Estimated by a model fitted to DFT

Au (110) (Fm-3m)/BaHfN2 (001) (P4/nmm) stack by surrogate r2SCAN+rVV10 (remark: this method failed a lab check: work of separation) → work of separation 1.49 J/m2
Ta2Ni (110) (I4/mcm)/NbIr (101) (P4/mmm) stack by surrogate r2SCAN+rVV10 → work of separation 5.14 J/m2